formula & method & remark & work of separation [J/m²] \\
\hline
Be(0001)/corundum-structured Ga$_2$O$_3$(01$\bar{1}$2) interface & ML-r2SCAN+rVV10 & this method failed a lab check & 1.71 \\
Pb(001)/NaTaO$_3$(010) interface & ML-r2SCAN+rVV10 & this method failed a lab check & 0.33 \\
Ba(110)/SrHfO$_3$(001) interface & ML-r2SCAN+rVV10 & this method failed a lab check & 1.01 \\
AgMg(110)/Na$_2$O(111) interface & ML-r2SCAN+rVV10 & this method failed a lab check & 0.41 \\
Mg(0001)/ZnGa$_2$O$_4$(001) interface & ML-r2SCAN+rVV10 & this method failed a lab check & 1.56 \\
Pd(111) on KCl(001) (rock salt structure) & ML-r2SCAN+rVV10 & this method failed a lab check & 0.56 \\
Sb(0001) on NaTaO3(010) (orthorhombic perovskite structure) & ML-r2SCAN+rVV10 & this method failed a lab check & 0.28 \\
Pb(001)/Pt$_2$Si(100) interface & ML-r2SCAN+rVV10 & this method failed a lab check & 1.74 \\